Estimates for ideal, clean interfaces

| Crystal | Functional | Remark | Work of separation [J m-2] |
|---|---|---|---|
| ZnGa$_2$O$_4$(001) (spinel structure)–Pd(111) interface | ML-predicted r²SCAN+rVV10 | this method failed a lab check: a work of adhesion's change between two substrates | 1.4 |
| P63/mmc Nb2AlC(10-10) on P42/mnm TiO2(100) | ML-predicted r²SCAN+rVV10 | this method failed a lab check: work of separation | 1.45 |
| Pnma TiB(101) on I4/mcm Cr5B3(112) | ML-predicted r²SCAN+rVV10 | - | 6 |
| Ba$_3$SnO(111) on YH$_2$(111) | ML-predicted r²SCAN+rVV10 | - | 1.4 |
| LaNi$_2$(110) on Pd(100) | ML-predicted r²SCAN+rVV10 | - | 3.86 |
| Fd-3m YIr2(100) on Pm-3m ScRh3(110) | ML-predicted r²SCAN+rVV10 | - | 3.99 |
| cubic SrZrO$_3$(110) on Bi$_2$MgO$_6$(110) | ML-predicted r²SCAN+rVV10 | - | 1.79 |
| Ba$_3$SnO(110) on Ca$_2$Nb$_2$O$_7$(110) | ML-predicted r²SCAN+rVV10 | this method failed a lab check: work of separation | 1.04 |
| Ba$_4$Sb$_2$O(101) on CuInS$_2$(103) | ML-predicted r²SCAN+rVV10 | - | 1.51 |
| Li(110) on Zr$_9$S$_2$(101) | ML-predicted r²SCAN+rVV10 | - | 1.72 |
| MoP(10-10) on CuAl$_2$(101) | ML-predicted r²SCAN+rVV10 | - | 2.12 |
| Ta$_2$C(0001) (anti-CdI2 structure)–CuZn(110) interface | ML-predicted r²SCAN+rVV10 | this method has passed no lab check, and failed one on pairs that react | 4.08 |
| SrF$_2$(111) (fluorite structure)–Os(0001) interface | ML-predicted r²SCAN+rVV10 | this method failed a lab check: a work of adhesion's change between two substrates | 0.56 |
| PtSi(101) on AgYTe$_2$(101) | ML-predicted r²SCAN+rVV10 | this method failed a lab check: work of separation | 1.44 |
| SnTe(110) on ScAuSn(110) | ML-predicted r²SCAN+rVV10 | - | 1.61 |
| SrPd$_5$(10-10) on PtCoO$_2$(01-12) | ML-predicted r²SCAN+rVV10 | - | 1.95 |